Machine-learned estimates follow: all values approximate what the named method would give, and none is a calculation or measurement. Some random noise has been added.

The value we adopt for the ML-HSE06 neutral-state binding energy of a pair of adjacent defects in monolayer WS2 comprising C at a site normally held by S and a single Ta atom replacing W is 0.7 eV.
When Ge (Fd-3m) containing the Au_i defect attached to the vacancy-dopant cluster Sb4V is treated with ML-HSE06, the interstitial binding energy (relative to the existing neutral cluster and a distant neutral interstitial, positive if bound) is about 2.5 eV.
For the film-substrate work of separation (including relaxation, with the impurity remaining on the surface where it is more stable) for Mo(110) in contact with NbB(010) (CrB structure) across an interface containing O at 0.83 monolayer coverage (remark: not checked against measurements), the ML-r2SCAN value is about 3.3 J/m2.
Estimated binding energy (separated minus paired, all defects neutral) for the nearest-neighbour pair of substitutional Br on the Ge site and interstitial Co in germanium (ML-HSE06): about 1.7 eV.
